Estimated by a model fitted to DFT

monoclinic HfO$_2$, complex of substitutional iron on the hafnium site and a hafnium monovacancy (Fe$_{\mathrm{Hf}}$–V$_{\mathrm{Hf}}$) by ML-HSE06 -> association energy for (Fe$_{\mathrm{Hf}}$–V$_{\mathrm{Hf}}$)$^{0}$ formed from Fe$_{\mathrm{Hf}}^{0}$ + V$_{\mathrm{Hf}}^{0}$ (> 0 is attractive) 0.49 eV
4H-SiC, complex of substitutional cobalt on the silicon site and interstitial nickel (Co$_{\mathrm{Si}}$–Ni$_{\mathrm{i}}$) by ML-HSE06 -> association energy for (Co$_{\mathrm{Si}}$–Ni$_{\mathrm{i}}$)$^{0}$ formed from Co$_{\mathrm{Si}}^{0}$ + Ni$_{\mathrm{i}}^{0}$ (> 0 is attractive) 1.36 eV